Ir(111) on BN(110) (zinc blende structure) by ML-r²SCAN+rVV10 with HSE06 band edges => Schottky barrier Φn 3.31 eV
Ir(001) deposited on corundum-type In2O3(01−12) by ML-r²SCAN+rVV10 with HSE06 band edges => Schottky barrier Φn 0.01 eV
Pd(111) on SiC(110) (zinc blende structure) by ML-r²SCAN+rVV10 with HSE06 band edges => Schottky barrier Φn 0.89 eV
Sb(0001) on Sr-ended SrZrO3(101) (orthorhombic perovskite structure) by ML-r²SCAN+rVV10 with HSE06 band edges => Schottky barrier Φn 3.15 eV
Li(110) on YF3(001) (β-YF3 structure) by ML-r²SCAN+rVV10 with HSE06 band edges => Schottky barrier Φn 2.32 eV
AgMg(110) on Ga2O3(0001) (corundum structure) by ML-r²SCAN+rVV10 with HSE06 band edges => Schottky barrier Φn 0.60 eV
Rh(001) on ZrO2(001) (tetragonal zirconia structure) by ML-r²SCAN+rVV10 with HSE06 band edges => Schottky barrier Φn 1.82 eV
La(111) deposited on Sc2Si2O7(110) by ML-r²SCAN+rVV10 with HSE06 band edges => Schottky barrier Φn 1.21 eV
Na(110) on Y2O3(110) (bixbyite structure) by ML-r²SCAN+rVV10 with HSE06 band edges => Schottky barrier Φn 1.39 eV
Sb(0001) on Zr-ended SrZrO3(010) (orthorhombic perovskite structure) by ML-r²SCAN+rVV10 with HSE06 band edges => Schottky barrier Φn 2.88 eV
Fe(110) deposited on LiF(110) by ML-r²SCAN+rVV10 with HSE06 band edges => Schottky barrier Φn 5.52 eV
Ba(110) deposited on ZnO(11−20) by ML-r²SCAN+rVV10 with HSE06 band edges => Schottky barrier Φn -0.44 eV
Ir(001) deposited on diamond-type C(111) by ML-r²SCAN+rVV10 with HSE06 band edges => Schottky barrier Φn 4.08 eV
Re(0001) deposited on Sb2O3(100) by ML-r²SCAN+rVV10 with HSE06 band edges => Schottky barrier Φn 1.18 eV
Ni(001) deposited on CaF2(111) by ML-r²SCAN+rVV10 with HSE06 band edges => Schottky barrier Φn 3.67 eV
Rh(001) deposited on LaAlO3(10−10) by ML-r²SCAN+rVV10 with HSE06 band edges => Schottky barrier Φn 2.40 eV